Surrogate-model predictions

ML-r²SCAN+rVV10 run on film of La(111) on YB6(111) (remark: this method has passed no lab check, and failed one on pairs that react) finished: separation work = 2.06 J/m^2
ML-r²SCAN+rVV10 run on Fm-3m HfN(100) on Pm-3m TmIn3(110) finished: ideal work of separation (W_sep) = 1.7 J/m^2
ML-r²SCAN+rVV10 run on WC(10-11) on a BP(110) substrate (remark: this method failed a lab check: work of separation) finished: ideal work of separation (W_sep) = 3.05 J/m^2
ML-r²SCAN+rVV10 run on MoN(10-10) on a XeF2(101) substrate (remark: this method failed a lab check: work of separation) finished: ideal work of separation (W_sep) = 3.47 J/m^2
ML-r²SCAN+rVV10 run on Rh(111) on a Ti5Se4(110) substrate finished: ideal work of separation (W_sep) = 2.58 J/m^2
ML-r²SCAN+rVV10 run on ScB2(10-11) on a Nb5Se4(110) substrate finished: ideal work of separation (W_sep) = 1.76 J/m^2
ML-r²SCAN+rVV10 run on CaAg(111) on a polar orthorhombic ZrO2(110) substrate (remark: this method failed a lab check: work of separation) finished: ideal work of separation (W_sep) = 1.9 J/m^2
ML-r²SCAN+rVV10 run on Li3Sb(110) on a Sr3Ti2O7(001) substrate finished: ideal work of separation (W_sep) = 0.89 J/m^2
ML-r²SCAN+rVV10 run on Y2BiO2(103) on a TiAlN2(001) [rock salt (100)] substrate finished: ideal work of separation (W_sep) = 1.5 J/m^2
ML-r²SCAN+rVV10 run on I23 Bi12SiO20(110) on Fm-3m ZrO2(110) finished: ideal work of separation (W_sep) = 1.6 J/m^2
ML-r²SCAN+rVV10 run on Rh(111) on a K2PtCl4(100) substrate (remark: this method failed a lab check: work of separation) finished: ideal work of separation (W_sep) = 0.46 J/m^2
ML-r²SCAN+rVV10 run on TiAl3(001) on a CdZnTe2(001) [zincblende (100)] substrate (remark: this method failed a lab check: work of separation) finished: ideal work of separation (W_sep) = 1.52 J/m^2
ML-r²SCAN+rVV10 run on SrAg5(0001) on a TiTc(100) substrate finished: ideal work of separation (W_sep) = 2.42 J/m^2
ML-r²SCAN+rVV10 run on Au(110) on a Be(0001) substrate finished: ideal work of separation (W_sep) = 2.72 J/m^2
ML-r²SCAN+rVV10 run on P-3m1 Co2AlSi2(0001) on I-42d CuGaSe2(101) (remark: this method failed a lab check: work of separation) finished: ideal work of separation (W_sep) = 1.25 J/m^2
ML-r²SCAN+rVV10 run on film of Ir(001) on NaTaO3(010) (remark: this method failed a lab check: a work of adhesion's change between two substrates) finished: separation work = 0.96 J/m^2
ML-r²SCAN+rVV10 run on Ni3Si(100) on a Hf3Te2(001) substrate finished: ideal work of separation (W_sep) = 1.76 J/m^2
ML-r²SCAN+rVV10 run on Hf3Te2(001) on a LaCuO3(10-14) substrate finished: ideal work of separation (W_sep) = 1.38 J/m^2
ML-r²SCAN+rVV10 run on Pm-3m RbGeI3(100) on C2/m Ga2O3(100) finished: ideal work of separation (W_sep) = 0.26 J/m^2
ML-r²SCAN+rVV10 run on Na(100) on a Li3NbO4(100) substrate (remark: this method failed a lab check: work of separation) finished: ideal work of separation (W_sep) = 0.47 J/m^2
ML-r²SCAN+rVV10 run on La4Ti3O12(10-14) on a Cu2CdSnS4(001) substrate finished: ideal work of separation (W_sep) = 0.73 J/m^2
ML-r²SCAN+rVV10 run on Ni(111) on a Ba3TiS5(001) substrate (remark: this method failed a lab check: work of separation) finished: ideal work of separation (W_sep) = 1.25 J/m^2
ML-r²SCAN+rVV10 run on PdCu3(110) on a LiC(011) substrate (remark: this method failed a lab check: work of separation) finished: ideal work of separation (W_sep) = 2.06 J/m^2
ML-r²SCAN+rVV10 run on P63/mmc K3Bi(10-10) on Pnma TcP3(100) finished: ideal work of separation (W_sep) = 0.68 J/m^2
ML-r²SCAN+rVV10 run on V6Si5(011) on a Cu3Au(110) substrate finished: ideal work of separation (W_sep) = 3.05 J/m^2
ML-r²SCAN+rVV10 run on AlTi4N3(0001) on a t-ZrO2(100) substrate (remark: this method failed a lab check: work of separation) finished: ideal work of separation (W_sep) = 2.54 J/m^2
ML-r²SCAN+rVV10 run on Fe3O4(111) on an Ag(111) substrate finished: ideal work of separation (W_sep) = 1.38 J/m^2
ML-r²SCAN+rVV10 run on BaSnF6(01-12) on a ScTaO4(110) substrate finished: ideal work of separation (W_sep) = 1.07 J/m^2
ML-r²SCAN+rVV10 run on TiAl(101) on RuSi(110) (caesium chloride structure) (remark: this method has passed no lab check, and failed one on pairs that react) finished: separation work = 3.67 J/m^2
ML-r²SCAN+rVV10 run on PdSb2(100) on a TaSi2(10-10) substrate finished: ideal work of separation (W_sep) = 2.13 J/m^2
ML-r²SCAN+rVV10 run on NbIr3(110) on a Sr2ZnN2(001) substrate (remark: this method failed a lab check: work of separation) finished: ideal work of separation (W_sep) = 2.85 J/m^2
ML-r²SCAN+rVV10 run on Ta4AlC3(0001) on a SrAg5(0001) substrate finished: ideal work of separation (W_sep) = 2.93 J/m^2